Machine-learning estimates

With ML-r2SCAN, we obtain for orthorhombic Ho3BGe2 in Pnma (remark: 4f levels left out) a predicted bandgap of 0.00 eV.
With ML-HSE06 with spin–orbit coupling, we obtain for MgS0.125Se0.875/In0.4375Al0.125Ga0.4375As on GaAs(001) (remark: this method failed a lab check) a conduction band offset E_c(In0.4375Al0.125Ga0.4375As) − E_c(MgS0.125Se0.875) of -0.61 eV.
Calculations on rhombohedral Ca2Pd15Mg2 in R-3m with ML-r2SCAN yield a ħω_p of 3.33 eV.
With ML-r2SCAN, we obtain for melt-quenched amorphous Cu–Sb–Te–Se (14 at.% Cu, 29 at.% Sb, 43 at.% Te and 14 at.% Se) (remark: a learned potential made the glass) a static dielectric constant of 36.7.
With ML-r2SCAN with hybrid band edges, we obtain for amorphous Hf0.6La0.4O1.54N0.17 on Si (remark: a learned potential made the glass; this method failed a lab check) a conduction band offset E_c(Hf0.6La0.4O1.54N0.17) − E_c(Si) of 1.59 eV.
With ML-PBEsol, we obtain for rhombohedral Ta3C2 in R-3c a G-modulus of 149 GPa.
With ML-r2SCAN+rVV10 with HSE06 band edges, we obtain for Mg4Nb2O9 (0001) on a Ca4Al6O13 (100) substrate a valence band offset E_v(Mg4Nb2O9) − E_v(Ca4Al6O13) of 0.07 eV.
With ML-r2SCAN+rVV10, we obtain for the (010) surface of Ag2HgTiS4 in Pmn21 an ionization energy of 5.95 eV.